Surrogate-model predictions for possibly hypothetical materials:

Task: estimate the ML-r2SCAN with HSE06's shift result for non-crystalline Ta-Hf-Ba-O (cation ratio Ta:Hf:Ba = 72:15:13) (remark: a learned potential made the glass; this method failed a lab check).
Answer: predicted Tauc gap energy ET 4.79 eV

Task: estimate the ML-r2SCAN result for the (0001) surface of ReP [R-3m].
Answer: ΔE_O* (r2SCAN) -0.25 eV

Task: estimate the ML-HSE06 result for the Br_Te defect in IrSbTe [P2_13] (remark: further charges may be stable).
Answer: (+/0) level relative to the valence band maximum 1.22 eV

Task: estimate the ML-r2SCAN+rVV10 result for amorphous As57Ga35Mg8 oxide (remark: a learned potential made the glass).
Answer: energy of formation ΔEf -1.82 eV per atom

Q: What does ML-HSE06 give for Mg2Ti15SnSbN13 [P4/mmm]?
A: The predicted bandgap is 0.00 eV.

Task: estimate the ML-r2SCAN result for Mo4N5 [I4/m].
Answer: intrinsic resistivity at 300 K 80 μΩ-cm

Task: estimate the ML-HSE06 result for Cd2GaNbO6 [P21/c].
Answer: predicted bandgap 4.07 eV

Q: What does ML-HSE06 give for C on N's site in BN [P63mc] (remark: further charges may be stable)?
A: The (0/−) level relative to the valence band maximum is 0.86 eV.